Within ML-r²SCAN, Re2Pd3 (R-3m) is found to have a plasma frequency of 6.11 eV.